Estimates, from a fitted model

# ML-estimated lattice contribution to the thermal conductivity [W/(m K)]; ML-estimated Debye temperature [K]; ML-estimated atomic volume Ω [Å³]; ML-estimated melting point [kelvin]; ML-estimated compression modulus [GPa]
K₀.₆₂₀₅Rb₀.₃₆₄₄FeAs | 3.14, 227, 24.3, 1200, 34
Co₂N₀.₉₆O₀.₀₄ | 8.7, 451, 9.46, 1300, 230
FeSb₂Te₀.₉₈Se₀.₀₂ | 1.81, 227, 24.0, 1000, 56
LiNiB | 13.2, 484, 10.47, 1300, 100
Rh₃N | 9.6, 398, 11.86, 1600, 260
LaZn₀.₆Bi₀.₂Sb₁.₈ | 1.32, 234, 28.1, 1400, 64
In₀.₃Ga₀.₇Sb | 8.0, 244, 30.1, 870, 54
TbHSn | 6.2, 296, 18.86, 1400, 70
Sm0.188Sr0.752Mn4Sb12.07 | 1.09, 238, 24.9, 1000, 55
Nd₀.₈₅Be₀.₂Sb₁₂Fe₃.₈ | 1.24, 301, 22.3, 1200, 90
Ca₀.₉₈Rh₀.₀₄Fe₃.₉₆Sb₁₂.₀₈ | 1.58, 293, 22.4, 1100, 90
P4/nmm ZrTiSe | 11.3, 363, 18.41, 2000, 120
CsMnN | 2.99, 198, 21.8, 1000, 29
Sr₀.₉₄Ru₄Sb₁₁.₇₈Tl₀.₃ | 1.68, 259, 23.7, 1400, 100
NbNiPb | 4.11, 252, 18.23, 1300, 130
RuGe₀.₁Sb₂Te₀.₉ | 1.33, 237, 23.9, 1200, 78
GaSnTe3 | 0.97, 165, 31.8, 840, 30
ErSbTe | 2.79, 230, 27.2, 1800, 68
Li₀.₀₁Bi₀.₈Sm₁.₂S₃ (Pnma, #62) | 1.06, 249, 23.1, 1500, 65
Ba₀.₉₂Fe₃.₉₇Os₀.₀₃Sb₁₂.₀₄ | 1.94, 294, 22.9, 1200, 90
TbWSi₄ | 6.5, 450, 16.29, 1900, 140
PrIrSe | 3.69, 210, 21.5, 1900, 110
CaBa₂Sb₂ (P3̄m1, #164) | 1.04, 174, 40.4, 1500, 28
K₂LaO₄ | 1.68, 298, 18.15, 1200, 48